| formula | space group | functional | result |
|---|---|---|---|
| SnH2Cl2 | C2/m | ML-r2SCAN+U+rVV10 | c-axis electron effective mass 1.07 m_e |
| Y5CuS8 | Cmmm | ML-r2SCAN | estimated bandgap volume deformation potential αV 1.72 eV |
| Ca10La3Ti2Zn3In2 | P4mm | ML-r2SCAN | minimum unscreened plasma energy over polarizations 1.13 eV |
| ScHfCo2 | P4/mmm, No. 123 | ML-r2SCAN | formation energy per atom including spin-orbit coupling -0.39 eV/atom |
| Ga8Te3H14C8SN2 | P-1, No. 2 | ML-r2SCAN+rVV10 | density-of-states mass of conduction electrons 1.25 m_e |
| Ca4LaPS4 | Immm | ML-r2SCAN+rVV10 | estimated smallest direct gap 1.10 eV |
| BiSe2 | C2/m, No. 12 | ML-r2SCAN+rVV10 | stiffness coefficient c33 49 GPa |
| Ba2ZnSn7 | P-4m2, No. 115 | ML-r2SCAN | imaginary part of the interband dielectric function at 3 eV 15.5 |